ML estimates for possibly hypothetical materials:

| Formula | Theory | Remark | Result |
|---|---|---|---|
| ZnCdS (6.25% Zn)/In0.4375Al0.5625As0.75P0.25 on a (001) InP substrate | ML-HSE06 with spin–orbit coupling | this method failed a lab check | conduction band offset (In0.4375Al0.5625As0.75P0.25 relative to Zn0.0625Cd0.9375S) 0.68 eV |
| AlAsSb (43.75% Sb)/Al0.0625Ga0.9375As0.0625Sb0.9375 on a (001) InAs substrate | ML-HSE06 with spin–orbit coupling | this method failed a lab check | conduction band offset (Al0.0625Ga0.9375As0.0625Sb0.9375 relative to AlAs0.5625Sb0.4375) -0.08 eV |